Estimated by a model fitted to DFT

formula & method & remark & result \\
\hline
monoclinic Pd$_{7}$Se$_{2}$ (10$\bar{1}$)/tetragonal Ba$_{2}$HfS$_{4}$ (001) stack & ML-r²SCAN+rVV10 & this method failed a lab check: work of separation & interface separation energy 1.1 J/m² \\
tetragonal Zr$_{2}$Ni (110)/orthorhombic zinc silicon nitride (100) stack & ML-r²SCAN+rVV10 & this method failed a lab check: work of separation & interface separation energy 3.15 J/m² \\
Fm-3m ErAs(100) on P63/mmc Cr2AlC(0001) & ML-r²SCAN+rVV10 & - & interface separation energy 2.79 J/m² \\
hexagonal molybdenum diselenide (0001)/rhombohedral MgPSe$_{3}$ (0001) stack & ML-r²SCAN+rVV10 & - & interface separation energy 0.27 J/m² \\
cubic niobium-germanium (100)/tetragonal tungsten disilicide (001) stack & ML-r²SCAN+rVV10 & - & interface separation energy 4.07 J/m² \\
monoclinic Pd$_{7}$Se$_{2}$ (001)/fcc rhodium (100) stack & ML-r²SCAN+rVV10 & - & interface separation energy 3.36 J/m² \\
iridium (001) on an iridium oxide (100) substrate & ML-r²SCAN+rVV10 & this method has passed no lab check, and failed one on pairs that react & work of interfacial separation per unit area 3.47 J/m² \\
P63/mmc Co(10-11) on Pm-3m SmRh(110) & ML-r²SCAN+rVV10 & - & interface separation energy 3.28 J/m² \\
tetragonal tin dioxide (110)/cubic magnesium germanide (110) stack & ML-r²SCAN+rVV10 & - & interface separation energy 1.68 J/m² \\
hexagonal tungsten mononitride (10$\bar{1}$0)/orthorhombic gadolinium aluminate (001) stack & ML-r²SCAN+rVV10 & this method failed a lab check: work of separation & interface separation energy 1.62 J/m² \\
R32 Ni3S2(10-11) on P63mc PbI2(0001) & ML-r²SCAN+rVV10 & this method failed a lab check: work of separation & interface separation energy 0.38 J/m² \\
hexagonal cobalt (10$\bar{1}$1)/rhombohedral indium fluoride (0001) stack & ML-r²SCAN+rVV10 & this method failed a lab check: work of separation & interface separation energy 0.92 J/m² \\
rhombohedral Ba$_{3}$As$_{2}$O$_{8}$ (01$\bar{1}$2)/cubic YNiBi (110) stack & ML-r²SCAN+rVV10 & - & interface separation energy 0.78 J/m² \\
hexagonal palladium silicide (10$\bar{1}$0)/tetragonal CsAgO (100) stack & ML-r²SCAN+rVV10 & this method failed a lab check: work of separation & interface separation energy 0.78 J/m² \\
β-WP$_{2}$ (010)/cubic V$_{3}$Ge (100) stack & ML-r²SCAN+rVV10 & - & interface separation energy 3.18 J/m² \\
Pnnm CrB4(101) on P4/nmm ThOSe(001) & ML-r²SCAN+rVV10 & this method failed a lab check: work of separation & interface separation energy 1.06 J/m² \\